## Sr3CaAg intermetallic in Cm
ML-r2SCAN meta-GGA results
bulk modulus: 16.0 GPa

## Hf2Zr7B6N4 in Fmmm
ML-r2SCAN meta-GGA results
shear modulus: 169 GPa

## barium lithium hafnium selenide (BaLi2HfSe4) in I222, (001) facet, from the bulk band edges
ML-HSE06 hybrid DFT results
ionization potential: 5.66 eV

## copper ruthenium rhodium selenide (CuRuRhSe3) in Pm-3
ML-r2SCAN meta-GGA results
plasma frequency: 1.95 eV

## Pd(111) on BaO-ended BaTiO3(001) (cubic perovskite structure)
ML-r²SCAN+rVV10 with HSE06 band edges results
electron barrier: 2.38 eV

## MgIr2 on Si(001), with segregated Be
ML-r²SCAN with HSE06 band edges results
remark: this method failed a lab check
electron barrier: 0.61 eV

## Na2Cd(PO4)2·2H2O in P21/c
ML-r2SCAN meta-GGA results
remark: without LO-TO splitting
highest zone-center phonon frequency: 3417 cm⁻¹

## Ga4CON2 in I-42m, 300 K
ML-r2SCAN meta-GGA results
isotopically pure lattice thermal conductivity: 62 W/(m K)